Predictions of a model fitted to DFT for materials that may not exist (not calculations)

formula	symmetry	system	functional	remark	result
glassy AlLaOxNy (Al:La = 78:22, O:N = 34:66)	-	-	ML-r²SCAN+rVV10	a learned potential made the glass	Young's modulus (Y) 152 GPa
Hg2OF5	P1	-	ML-HSE06	-	optical permittivity ε_opt 3.19
AuAsSe	P1, #1	As diffusion via vacancies, path: the easiest	ML-r²SCAN on a learned potential's paths	-	migration energy 0.96 eV
KLaO2(0001) grown on RbHoS2(10-11)	-	-	ML-r²SCAN+rVV10 with HSE06 band edges	4f levels left out	valence band offset ΔE_v (positive if lower in RbHoS2) 1.20 eV
junction between β-Ga2O3 and β-(Al0.125Ga0.875)2O3, strained to β-Al0.75In0.25GaO3 (−201)	-	-	an ML model of a dielectric-dependent hybrid + SOC	this method failed a lab check	valence band offset ΔE_v (positive if lower in β-Al0.25Ga1.75O3) 0.01 eV
Ag2BeGeS4	I-4	-	ML-r²SCAN+rVV10	-	lattice contribution to the thermal conductivity at room temperature (directional average, single isotope per element, r2SCAN + BTE) 0.99 W/(m·K)
Sr3Ba3Sb2N2	P63/mmc, #194	O substitutional on Sb (O_Sb)	ML-HSE06	further charges may be stable	(0/+) donor level above the valence band 0.83 eV
junction between β-AlGaO3 and β-(In0.25Ga0.75)2O3, strained to β-In0.25Ga1.75O3 (010)	-	-	an ML model of a dielectric-dependent hybrid + SOC	this method failed a lab check	valence band offset ΔE_v (positive if lower in β-In0.5Ga1.5O3) -0.01 eV
Ti2Mn4SiMo5C7	P-62m, #189	neutral missing Mn atom (V_Mn), Mn-rich regime	ML-r2SCAN	-	formation energy 1.45 eV
Ga5ZnP6	Cm, #8	-	ML-r2SCAN	-	elastic shear modulus 43.2 GPa
RuZrB	P2/c, #13	-	ML-r2SCAN	-	predicted band gap E_g 0.00 eV
Al0.9375Ga0.0625Sb/In0.125Al0.5625Ga0.3125As0.625P0.375 on In0.3125Ga0.6875P(001)	-	-	ML-HSE06 + SOC	this method failed a lab check	valence band offset ΔE_v (positive if lower in In0.125Al0.5625Ga0.3125As0.625P0.375) 1.25 eV